Estimates, from a fitted model

Columns: ML-estimated lattice constant c [Å]; ML-estimated Debye temperature [K]; ML-estimated formation enthalpy [eV/atom]; ML-estimated thermal conductivity [W/(cm K)]; ML-estimated volume per atom [Å³ per atom]
Ba11O10 (No. 139) = 6.02 280 -2.83 0.0226 21
R-3c Re6S11Pb2 = 17.13 220 -0.53 0.0307 19.6
Gd8Ta3 (No. 167) = 8.53 190 -0.02 0.064 28
CrNi0.75Pt0.25 (No. 123) = 5.56 480 -0.05 0.314 12.2
CaMg3SiIr4 (No. 88) = 7.30 270 -0.56 0.135 17.6
Nd3Ga4Br (No. 140) = 9.35 280 -1.01 0.092 23
K3In0.98Ce0.02Cl6 (No. 87) = 12.30 180 -1.96 0.0107 30
Rh2S9I6 (No. 88) = 9.39 150 -0.18 0.0176 29
Ca0.52Sr0.48WO4 (No. 88) = 12.34 330 -2.80 0.0298 13.7
ReGaSn (No. 129) = 8.71 360 -0.06 0.069 17.0
AlCrO4 (No. 141) = 7.17 600 -2.42 0.063 11.3
CeCrSn3 (No. 194) = 7.01 190 -0.44 0.0185 24
P4/nmm NdVSi = 7.83 300 -0.62 0.0486 20
Hf5Er2.54Sn0.46 (No. 193) = 7.27 220 -0.24 0.055 25
K4Mn2PdF12 (No. 141) = 9.75 300 -2.77 0.0151 15.1
Zr3Nb2Ge3 (No. 193) = 5.87 380 -0.83 0.158 18.3
CoGeBe (No. 194) = 5.59 480 -0.25 0.295 11.2
I4/mmm YFe3.43Al8.57 = 5.83 540 -0.35 0.168 15.0
Ge2F2O3 (No. 148) = 10.52 400 -2.20 0.059 12.2
LaZn1.712Sb0.8As1.2 (No. 139) = 12.93 250 -0.80 0.0174 24
Lu0.82Er0.18VO4 (No. 141) = 6.45 410 -3.15 0.067 12.9
BaMn0.3Fe1.7As2 (No. 139) = 14.00 280 -0.66 0.0212 21
I4/mmm LiPrCaH2O2 = 12.15 470 -2.10 0.0245 12.2
P-3m1 Al2NiSe4 = 15.52 230 -0.88 0.0429 22